Crystal, Symmetry, Theory, Remark, Result
barium silver scandium fluoride (BaAgScF6), P42nm, ML-HSE, -, electronic part of the relative permittivity (ε_el) 2.23
Bi1 K1 P2 Se6, R-3, ML-HSE, -, predicted VBM–CBM gap 2.46 eV
InP/AlAs1−xSbx (x = 0.6875) interface on GaAs(001), -, ML-HSE06+SOC, this method failed a lab check, ΔE_v (InP relative to AlAs0.3125Sb0.6875) -0.77 eV
I41/amd Mg2NF(001)/R-3m NaLuS2(10-14) heterostructure, -, ML-r²SCAN+rVV10 with HSE06 band edges, -, ΔE_v (Mg2NF relative to NaLuS2) 0.08 eV